Estimates, from a fitted model

Columns: ML-estimated elastic constant C33 [GPa]; ML-estimated shear modulus [GPa]
ZnSiSn2F10 = 56 16
Mg$_{0.982}$Co$_{0.018}$O$_2$H$_2$ = 49 37
Si$_{0.5}$Ge$_{0.5}$O$_2$ = 120 36
Ca$_{0.0018}$Mg$_{0.0422}$Zr$_{0.044}$Al$_{0.912}$N = 330 110
C$_6$Na = 66 79
Na2Li2Tl9P3S11 = 45 10
La0.8Pr0.2 = 52 15